Estimates, from a fitted model

For each compound: ML-estimated heat of formation [eV/atom]; ML-estimated Debye temperature [K]
AsCl₄F | -0.9 147
Ru₀.₁₀₂₃Fe₀.₉₂₀₇Sb [P6₃/mmc] | -0.09 320
CaFeGe₂O₆ | -2.2 447
Li2Sc2SiS6 | -1.7 376
PbSeCl₆ | -0.68 151
As2BaO6 | -2.0 413
Dy₂Na₄S₅ | -1.8 300
LaP₃ | -0.9 314
LiSrN [F-43m] | -0.58 375
Sn₂La₂S₇ | -1.4 287
Ta₀.₀₂V₀.₉₈S₁.₀₄₃ | -1.1 458
Tl₀.₉₆As₀.₀₄AgSe | -0.24 128
K2FeBr4 | -1.5 163
AlBeTiHO₅ | -2.9 765
Rb3MoN3 | -0.46 208
LaS₃ | -1.7 282
Sn₃Sb₂Te₆ | -0.24 168
MoSr₃O₆ | -2.9 401
Mn₁₆S₇ | -0.52 383
NaAlH₂HfO₅ | -2.7 495
YPd | -0.9 244
PrNaO₂ | -2.9 390
ErRbCs₂Cl₆ [Fm-3m] | -2.5 160
Nd₂S₄O₁₅ | -2.2 356